Machine-learning estimates for real and hypothetical materials (not first-principles results):

We ran ML-r²SCAN on KLiMnS2 (I-4m2) and found that its density of states effective mass of holes is 3.39 m₀. We ran ML-r2SCAN+U on Ba2F16Mn4OZn3 (P-1, no. 2) and found that its density of states effective mass of holes is 12.8 m₀. We ran ML-r²SCAN on FeGeMnTa (F-43m, no. 216) and found that its density of states effective mass of holes is 1.35 m₀. When CoH8N6O4S2Sn10 (P-1, no. 2) is calculated with ML-r2SCAN+rVV10, the density of states effective mass of holes is 4.2 m₀.